According to ML-r2SCAN, Y6Os5Pt (Immm) has a predicted bandgap of 0.0 eV.
At the ML-r2SCAN level, monoclinic BaBi2Cu2O6 (C2/m) shows a B0 of 48 GPa.
According to ML-r²SCAN+rVV10, the monoclinic Sn7Te(10-1) surface (C2/m) has a γ_surf of 0.6 J m-2.
According to ML-r²SCAN+rVV10, Pt (100) [Fm-3m]/KH (100) [Fm-3m] (remark: this method failed a lab check) has a work of separation per unit area of 1.7 J m-2.
At the ML-r2SCAN level, sulfur in copper at 700 K shows a grain boundary segregation free energy of -1.0 eV.
At the ML-r²SCAN+rVV10 level, P-3m1 Ge2As2Te5(0001) on Fm-3m HfN(100) (remark: this method failed a lab check) shows a work of separation per unit area of 1.2 J m-2.
According to ML-r2SCAN, the Sn_Hf + Hf_Sn antisite pair in cubic Ba2HfO6Sn (Fm-3m) (charge: 0) has an E_f (close antisite pair) of 0.4 eV.
At the ML-r2SCAN level, tetragonal N2PaTeY (I4mm) shows a predicted bandgap of 1.4 eV.